Properties predicted by machine learning for real and hypothetical materials.

With ML-r2SCAN with HSE06 band edges, we obtain for Ca on Rb's site in Rb2CN2 [P31m] (in the growth that favours it most) (remark: further charges may be stable) a formation energy with Fermi level in mid gap of 0.1 eV.
With ML-r2SCAN+rVV10, we obtain for SiP2S6 in bilayer form (remark: this method failed a lab check) a work of separation of 0.26 J/m².
With ML-DFT-r2SCAN, we obtain for ζ-Ti4N3 a predicted band gap of 0.0 eV.
With ML-DFT-r2SCAN, we obtain for Na13Ca11Sb12(212) surface [P1] a surface energy of 0.5 J/m2.
With ML-r2SCAN+rVV10 with HSE06 band edges, we obtain for Cmc21 Rb2Se3(010) on R-3m NaYS2(10-14) a valence offset (film less substrate) of 0.6 eV.
Calculations on Al replacing C (Al_C) in antifluorite beryllium carbide with ML-DFT-HSE06 (remark: further charges may be stable) yield a transition level above valence band (+1/0) of 1.0 eV.
With ML-r2SCAN+rVV10, we obtain for Ba3RaS4 [P4/mmm] a hole mass of 0.9 m_e.
With ML-DFT-r2SCAN, we obtain for DySF (dysprosium fluorosulfide) [P4/nmm] a hole mass of 0.7 m_e.
Calculations on Y(CN2)F [Cmcm] with ML-DFT-r2SCAN yield a shear modulus of 54 GPa.
With ML-r2SCAN+U, we obtain for GdMnSeO6(0001) surface [P312] (from the bulk band edges) an ionization potential of 4.6 eV.
Calculations on Ca15MnO4F24(11-3) surface [Cm] with ML-DFT-r2SCAN yield a surface energy of 0.6 J/m2.
Calculations on Ba8Mg2PoSe7 [R-3m] with ML-r2SCAN+rVV10 yield a predicted band gap of 0.1 eV.